{"formula": "CaPm₂SbAsO₉", "sg": "P3̄1c", "xc": "ML-r²SCAN shifted to the HSE06 gap", "ordinary refractive index at 589 nm": 1.94}
{"formula": "BaCo(CO3)2", "sg": "P-1", "xc": "ML-r²SCAN+U shifted to the HSE06 gap", "threshold energy for direct absorption of 10 per micrometer [eV]": 6.30}